AgTi3Te6 (P-1) by ML-r²SCAN+rVV10 → formation energy per atom -0.7 eV atom⁻¹
Cs2KYH6 (Fm-3m, No. 225) by ML-r2SCAN → formation energy per atom -0.4 eV atom⁻¹
Y6Th2Ag3Ge12Au10 (P-4m2, No. 115) by ML-r2SCAN → formation energy per atom -0.6 eV atom⁻¹
ZrPt4Zn3 (Pmma, No. 51) by ML-r2SCAN → formation energy per atom -0.8 eV atom⁻¹